Q: What does ML-DFT-PBEsol give for Hf4Al3CrGa8FeNi8 in Pmm2?
A: The largest atomic moment is 1.73 μB.

Q: What does ML-r2SCAN+U give for rhombohedral CaYTiFeO6 in R3, #146?
A: The largest atomic moment is 4.0 μB.

Task: estimate the ML-DFT-r2SCAN result for rhombohedral Ca2MgNi16 in R3m, #160.
Answer: largest atomic moment 0.70 μB

Task: estimate the ML-r2SCAN+U result for Cu2SnSiO6 in C2/c.
Answer: largest atomic moment 0.72 μB

Task: estimate the ML-r2SCAN+U result for monoclinic KBaMnFeBiO5(PO4) in C2/m, #12.
Answer: largest atomic moment 3.77 μB

Q: What does ML-DFT-r2SCAN give for orthorhombic YZr3Fe3CuRu4 in Imma, #74?
A: The largest atomic moment is 2.83 μB.

Task: estimate the ML-r2SCAN+U result for trigonal K3UNb2O9 in P-3m1, #164.
Answer: largest atomic moment 0.89 μB

Q: What does ML-r2SCAN+rVV10 give for trigonal Ge3Mo7W14Se48 in P3m1, #156?
A: The largest atomic moment is 0.317 μB.

Q: What does ML-DFT-r2SCAN give for Pt9Ir in P-3m1?
A: The largest atomic moment is 0.41 μB.

Task: estimate the ML-r2SCAN+rVV10 result for monoclinic AgCrP2S6 in C2, #5.
Answer: largest atomic moment 2.76 μB

Q: What does ML-DFT-r2SCAN give for rhombohedral Pd6Ir7Ga in R-3, #148?
A: The largest atomic moment is 0.271 μB.

Task: estimate the ML-r2SCAN+rVV10 result for SrCrSb in P4/nmm.
Answer: largest atomic moment 3.9 μB